# Learned estimates of DFT results for real and hypothetical materials (not first-principles results)

We ran ML-r²SCAN on MoRh2Si8 in Immm and found that its visible light transmittance of a 10 nm film is 24 %.

We ran ML-r²SCAN on CdSn3 in P63/mmc and found that its imaginary dielectric function ε_2 (interband only) at 5 eV is 2.2.